Predictions of a model fitted to DFT for materials that may not exist (not calculations)

compound	space group	case	method	remark	result
orthorhombic PdSi(011)/rhombohedral KErTe₂(101̄4)	-	-	ML-r2SCAN+rVV10	this method failed a lab check	work of separation 0.76 J/m²
Al₇Mo₇As₂O₂₄	#4	-	ML-HSE06	-	electronic permittivity 4.70
Ba₂Sr₂Al₂Cu₃Te₈Pd₅	#99	-	ML-r²SCAN	-	plasma frequency 2.62 eV
PbTiO3/AgNbO3 on SrGeO3(001)	-	-	an ML model of a dielectric-dependent hybrid + spin-orbit coupling	this method failed a lab check	hole barrier from the first layer into the second 0.29 eV
Zr₂Hg₃In₃(0001) surface	#166	-	ML-PBEsol	-	work function 4.16 eV
Ca₃Ru₂OsB₃(301̄) surface	#10	-	ML-r²SCAN	-	surface energy 1.16 J/m2
Na on 4H-SiC(000-1)	-	-	ML-r2SCAN with HSE06 band edges	this method failed a lab check	electron barrier 3.00 eV
RbYS₂	#166	Y-site Mg (Mg_Y), growth conditions most conducive to defect formation	ML-r2SCAN+rVV10 with HSE06 band edges	further charges may be stable	formation energy with Fermi level in mid gap 0.35 eV
Na₃Cr₄Ag₉F₂₄	#217	-	ML-HSE06	-	estimated band gap 3.63 eV
Si/Hg₀.₁₂₅Zn₀.₅Cd₀.₃₇₅S heterojunction (substrate: InP(110))	-	-	ML-HSE06 + spin-orbit coupling	this method failed a lab check	hole barrier from the first layer into the second 1.17 eV
Ti3SiC2 on InAlP2(001)	-	-	ML-r²SCAN	-	interface energy -0.96 J/m²
HgH₄TeO₆	#33	-	ML-r2SCAN+rVV10	-	formation energy -1.00 eV/atom
CaCo₂SbO₆	#146	-	ML-r2SCAN+U	without LO-TO splitting	highest zone-center phonon 670 cm-1
Tl₂B₂Se₇	#15	-	ML-r2SCAN+rVV10	-	electron effective mass 0.75 m_e
BiVO₄	#88	O-site H (H_O)	ML-r2SCAN with HSE06 band edges	further charges may be stable	transition level above valence band (+1/0) 2.17 eV
ZrNCl monolayer contacted by Pd(100)	-	-	ML-r2SCAN+rVV10 with HSE06 band edges	this method failed a lab check	electron barrier 0.20 eV
bilayer of MgAl₂Se₄	-	-	ML-r2SCAN+rVV10	this method failed a lab check	work of separation 0.234 J/m²
Cs₃Ba₂NpO₆	#12	-	ML-r²SCAN	-	hole mass 20.5 m_e
Pm-3m BaZrO3(100) on Ibam Na3AgO2(110)	-	-	ML-r2SCAN+rVV10 with HSE06 band edges	-	valence offset (film less substrate) -1.60 eV
diamond(001) with a ScSe overlayer	-	-	ML-r2SCAN with HSE06 band edges	this method failed a lab check	electron barrier 4.39 eV
Zn₃MoO₅	#29	-	ML-r²SCAN	-	estimated band gap 0.24 eV
trigonal Sc₂C(0001)/rhombohedral LiRhO₂(101̄4)	-	-	ML-r2SCAN+rVV10	this method failed a lab check	work of separation 4.34 J/m²
Ta₅Pd₆Mg	#71	-	ML-r²SCAN	-	plasma frequency 4.37 eV
Zr₄Cu₂Ge₅	#10	-	ML-r²SCAN	-	formation energy -0.58 eV/atom
a-SiO₂-TeO₂ (molar ratio 96:4)	-	-	ML-r2SCAN+rVV10	a learned potential made the glass	density 2.35 g/cm³
Rb2Sn2Te3	I213	Ba on Rb's site	ML-HSE06	further charges may be stable	transition level above valence band (+1/0) 1.18 eV
BaCr₂RuO₆(021) surface	#63	from the bulk band edges	ML-HSE06	-	ionization potential 5.15 eV
In0.1875Al0.625Ga0.1875P/In0.4375Al0.5625As0.25P0.75 on GaAs(001)	-	-	ML-HSE06 + spin-orbit coupling	this method failed a lab check	electron barrier from the first layer into the second 0.21 eV
crystalline NbCo gate on HfO₂, interfacial oxygen 7 nm⁻²	-	-	ML-r²SCAN	a learned potential made the glass	unrelaxed work of separation 3.14 J/m²
V₂S	#12	-	ML-r2SCAN, from the Fermi surface	-	mean plasma frequency 1.85 eV
a-Sn₃₂Si₃₇S₃₁ (at.%)	-	-	ML-r2SCAN+rVV10	a learned potential made the glass	density 3.77 g/cm³
a-ZnO–Ga₂O₃–GeO₂ (58.2 mol% ZnO, 26.6 mol% Ga₂O₃, 15.2 mol% GeO₂)	-	-	ML-r2SCAN+rVV10	a learned potential made the glass	density 5.20 g/cm³